Surrogate-model predictions

surrogate r²SCAN+rVV10 run on zinc diphosphide (001) [P43212] with a trimolybdenum silicide (100) [Pm-3n] overlayer (remark: this method failed a lab check: work of separation) finished: work of separation = 2.8 J m-2
surrogate r²SCAN+rVV10 run on Cs2HgO2(001) [I4/mmm] with a gallium phosphide (100) [F-43m] overlayer finished: work of separation = 0.4 J m-2
surrogate r²SCAN+rVV10 run on tin(100) [I41/amd] with a ZrRu(110) [Pm-3m] overlayer finished: work of separation = 2.6 J m-2
surrogate r²SCAN+rVV10 run on ScPt3(100) [Pm-3m] with an YZn(100) [Pm-3m] overlayer finished: work of separation = 4.4 J m-2
surrogate r²SCAN+rVV10 run on lanthanum tristannide (111) [Pm-3m] with an yttrium hexaboride (111) [Pm-3m] overlayer finished: work of separation = 1.1 J m-2
surrogate r²SCAN+rVV10 run on rhodium(001)/rock salt-structured niobium carbide (110) (remark: this method has passed no lab check, and failed one on pairs that react) finished: work of separation = 5.1 J m-2
surrogate r²SCAN+rVV10 run on zinc diphosphide (001) [P43212] with a lead(100) [Fm-3m] overlayer (remark: this method failed a lab check: work of separation) finished: work of separation = 0.7 J m-2
surrogate r²SCAN+rVV10 run on HfRu(110) [Pm-3m] with a SrMg(100) [Pm-3m] overlayer finished: work of separation = 2.4 J m-2
surrogate r²SCAN+rVV10 run on cadmium(0001) [P63/mmc] with an AuSn(10-11) [P63/mmc] overlayer finished: work of separation = 1.3 J m-2
surrogate r²SCAN+rVV10 run on boron subarsenide (01-12) [R-3m] with a gadolinium niobate (110) [C2/c] overlayer finished: work of separation = 1.8 J m-2
surrogate r²SCAN+rVV10 run on rhodium(100) [Fm-3m] with a tungsten disilicide (001) [I4/mmm] overlayer finished: work of separation = 5.6 J m-2
surrogate r²SCAN+rVV10 run on diplatinum silicide (100) [I4/mmm] with a Zr2Se(100) [Pnnm] overlayer finished: work of separation = 2.2 J m-2